Surrogate-model predictions

surrogate HSE06 hybrid DFT gives an O vacancy adjacent to Mn at an interstitial site in argutite (germanium(IV) oxide) (remark: shallow levels aren't counted) a transition level above valence band (+5/+4) of 0.55 eV.
surrogate HSE06 hybrid DFT predicts that a Ti vacancy adjacent to C at an interstitial site in anatase titanium(IV) oxide (space group I4_1/amd, #141) has a binding energy (positive if they attract) (v_Ti(-4) + C_i(+4) → v_Ti–C_i(0)) of 4 eV.
surrogate HSE06 hybrid DFT gives Be at the Si position adjacent to Te at the O position in low quartz (silicon(IV) oxide) a binding energy (positive if they attract) (between neutral defects) of 5.09 eV.
estimated HSE06 hybrid DFT predicts that Sn on Al's site next to interstitial Mn in zinc-blende AlAs (space group F-43m) has a binding energy (positive if they attract) (Sn_Al(+1) + Mn_i(0) + e⁻ → Sn_Al–Mn_i(0)) of 0.23 eV.
ML-predicted HSE06 hybrid DFT predicts that Mg at the Zr position adjacent to Zn at the Zr position in monoclinic zirconium(IV) oxide has a binding energy (positive if they attract) (between neutral defects) of 1.12 eV.
ML-estimated HSE06 hybrid DFT gives Cd on Ga's site next to Ta on Ga's site in wurtzite GaN (space group P63mc) (remark: shallow levels aren't counted) a transition level above valence band (+1/0) of 2.94 eV.
estimated HSE06 hybrid DFT predicts that Ga migration by the interstitial mechanism in Si2N2O (space group Cmc21) (orthorhombic, charge -1) has a migration barrier of 0.69 eV.
estimated HSE06 hybrid DFT predicts that F on O's site next to interstitial O in θ-Al2O3 (space group C2/m) (remark: shallow levels aren't counted) has a transition level above valence band (+1/-1) of 2.22 eV.
surrogate HSE06 hybrid DFT predicts that a S vacancy adjacent to Be at an interstitial site in 2H-tungsten(IV) sulfide (space group P6_3/mmc, #194) has a binding energy (positive if they attract) (v_S(-1) + Be_i(+1) → v_S–Be_i(0)) of 2.17 eV.
ML-predicted HSE06 hybrid DFT predicts that Ta at the Hf position adjacent to Ti at the Hf position in monoclinic hafnium(IV) oxide (space group P2_1/c, #14) (remark: shallow levels aren't counted) has a transition level above valence band (0/-1) of 4.78 eV.
ML-predicted HSE06 hybrid DFT gives a vacancy of C next to interstitial Na in 4H-SiC (space group P63mc) a binding energy (positive if they attract) (v_C(0) + Na_i(+1) → v_C–Na_i(+1)) of 1.08 eV.
ML-predicted r2SCAN meta-GGA predicts that W interstitial migration in zinc blende gallium monoarsenide (space group F-43m, #216) (q=0) has a migration barrier of 1.19 eV.
estimated HSE06 hybrid DFT predicts that S on O's site next to interstitial N in beta-Ga2O3 (space group C2/m) (remark: shallow levels aren't counted) has a transition level above valence band (+5/+3) of 0.87 eV.
surrogate r2SCAN meta-GGA gives Zr interstitial migration in tetragonal strontium titanium trioxide (space group I4/mcm, #140) (q=+2) a migration barrier of 1.58 eV.
ML-estimated HSE06 hybrid DFT gives Se at the Te position adjacent to Si at the Zn position in ZnTe (zinc telluride) (space group F-43m, #216) a binding energy (positive if they attract) (Se_Te(0) + Si_Zn(+2) → Se_Te–Si_Zn(+2)) of 0.09 eV.
estimated r2SCAN meta-GGA predicts that P migration by the interstitial mechanism in BeO (space group P63mc) (wurtzite, charge +5) has a migration barrier of 3.57 eV.